Estimates, from a fitted model

Columns: ML-estimated energy gap [electronvolts]; ML-estimated Debye temperature [K]; ML-estimated enthalpy of formation from the elements [eV/atom]; ML-estimated highest phonon frequency [cm⁻¹]; ML-estimated coefficient of thermal conductivity [W/(m K)]
Lu2Zn0.05Mg0.95MnO6 2.38 453 -3.16 680 2.6
K0.96Tl0.04EuGeS4 1.69 207 -1.35 420 1.3
TlNaS2 [R-3m, No. 166] 2.06 198 -0.71 310 1.0
As5Sn3S9.7Se0.3 [P21] 1.86 203 -0.29 380 1.1
Rh2Se3 0.53 302 -0.46 280 4.0
Lu1.8Er0.2S3 2.83 262 -2.28 340 2.4
Ni0.7Fe0.3O 2.88 538 -1.34 460 11
NbHoSr2O6 3.91 445 -3.42 790 2.4